# Predictions of a model fitted to DFT for possibly hypothetical materials

| formula | space group | method | plasma frequency [eV] |
|---|---|---|---|
| ZrIr₃B₂ | P6/mmm | ML-r²SCAN | 4.96 |
| La₃B₆C₂N | C2/m | ML-r²SCAN+rVV10 | 3.15 |
| SmCoIrAl | F4̄3m | ML-r²SCAN | 2.76 |
| Zr₂NbRh | P4/mmm | ML-r²SCAN | 4.94 |
| BaSrGa7Pt | P-1 | ML-r²SCAN | 3.93 |
| Zr10WSb5 | I422 | ML-r²SCAN | 2.24 |
| Y₅Sc₄Ge₄ | I4/m | ML-r²SCAN | 1.47 |
| Cr₃CuAg₁₂Te₈ | Cmcm | ML-r²SCAN | 1.34 |
| Pd₂Ag | Immm | ML-r²SCAN | 5.57 |
| CaGa₂Al₆ | C2/m | ML-r²SCAN | 7.21 |
| MoNi₉Ge₂ | P4/mmm | ML-r²SCAN | 2.56 |
| ZrFe₃P₂ | C2/m | ML-r²SCAN | 1.57 |
| Ba₂LiAl₄In₃Ir₂ | Pmma | ML-r²SCAN | 3.18 |
| Sr₆YNi₆Rh₁₄ | Fd3̄m | ML-r²SCAN | 2.93 |
| Sr₄Sb₂Pd₁₀W | R3̄m | ML-r²SCAN | 2.53 |
| Ba₂Sr₄Ag₁₈Bi₁₀As₅ | P4/mmm | ML-r²SCAN | 3.17 |
| Zr3Rh9Ga3Si2 | P-62m | ML-r²SCAN | 2.85 |
| La4Ag | I4/mmm | ML-r²SCAN | 3.16 |
| Hf₃Mn₄CrCo₄ | Fmmm | ML-r²SCAN | 2.32 |
| Rb₃NaMn₂Cl₉ | P3̄m1 | ML-r²SCAN+U+rVV10 | 0.79 |
| BaGa₄Pt₂ | I4/mcm | ML-r²SCAN | 4.14 |
| K₃Ni₈Se₆ | Cmcm | ML-r²SCAN | 1.48 |
| Sc₂TiVO | P4/mmm | ML-r²SCAN | 2.37 |
| HfZr₃Ni₁₀Mo₂Ru₂ | R3m | ML-r²SCAN | 2.21 |
| Ti₅Os₄Si | P4/mmm | ML-r²SCAN | 2.91 |
| Ta₃Mo₂Ir | P4/mmm | ML-r²SCAN | 4.46 |
| Ti2NbAl | Cmcm | ML-r²SCAN | 2.74 |
| Zr6Ga2Al | P-62m | ML-r²SCAN | 3.40 |
| SrGe₂PSi | I4mm | ML-r²SCAN | 5.24 |
| Ga₂TiFe₄Ge₃ | P4̄m2 | ML-r²SCAN | 1.99 |
| Au₂TaAl | P4mm | ML-r²SCAN | 5.18 |
| V₃Pd₁₂Ge | P4/mmm | ML-r²SCAN | 2.64 |